Estimates, from a fitted model

compound | ML-estimated formation enthalpy [eV/atom]
tristrontium dinitride = -0.70
Sr₄PbO₆ [R-3c] = -2.59
Mg₀.₃₆Cd₀.₆₄S = -1.09
K₂B₁₀Tl₂O₁₇ [C2/c] = -2.44
Rb10Cr4S3O26 = -1.97
CuHg₃Cl₅ = -0.73
hafnium(III) bromide = -1.56
Cr8S9 = -0.86
La3O4 = -3.71
HoMn₃Ga₃Au₈ = -0.34
NbBrO = -1.97
K₂CeBeSiO₆ = -3.05
K₂CS₃ = -0.84
Bi₃Te₄ = -0.16
Zr4Cr2O = -0.86
ordered Sn₀.₅Ge₀.₅O₂ = -1.96
CoH2 = 0.03
NdSClO₅ = -2.19
Ca₃F₁₄Ti₂ = -3.86
Cr₂Pd = -0.01
Os₂FeSb = 0.11
NaCa₉Ge₅N₅ = -0.80
Ce₂CdBr₃ = -1.66
Na₄Ni₄P₆O₂₁ = -2.28
GaO₂ = -1.75
tin ditelluride = -0.21
Mg₃N = -0.48
TbZn₁₃ = -0.21
EuOF = -3.81
AsPd = -0.40
Br₃Co = -0.59
Rb₂OsNCl₅ = -1.20